MgRu6Nb5 [Cmmm] by ML-r²SCAN -> ρ × λ (best axis) 10.9 ×10⁻¹⁶ Ω m²